# Estimates from a network trained on simulations for known or invented materials (not first-principles results)

Formula	Symmetry	Theory	Hole mass [m_e]
CsRbMoSeS2	C2/m	ML-r²SCAN	3.2
ordered Sr4Hf0.5Ti0.5Rh2O9	P321, #150	ML-r²SCAN	9
FeVO5P	C2/c, #15	ML-r2SCAN+U	6
PbMn2Br8 (lead manganese bromide)	C2/m, #12	ML-r2SCAN+rVV10	2.6
Cs2AlH5	P4/mmm	ML-r²SCAN	1.0
MnLiPO4	Imma, #74	ML-r2SCAN+U	4
C16H16N2O3Se	P-1	ML-r2SCAN+rVV10	9
AgKTl2O2 (silver potassium thallium oxide)	C2/c, #15	ML-r²SCAN	1.4
HgSbS2Cl	P-1, #2	ML-r2SCAN+rVV10	1.5
Hg2RuCl8 (mercury ruthenium chloride)	P-1, #2	ML-r2SCAN+rVV10	6
ScTaIr2Sb2	Pmn21	ML-r²SCAN	0.6
PdTcF6 (palladium technetium fluoride)	R-3, #148	ML-r²SCAN	7
Sr2H2Se	P-3m1, #164	ML-r²SCAN	0.6
Cs3CuF6 (cesium copper fluoride)	C2/m, #12	ML-r²SCAN	21
LiInW2O8	C2/c	ML-r²SCAN	3
In8AlAs8P	Cm, #8	ML-r2SCAN+rVV10	0.4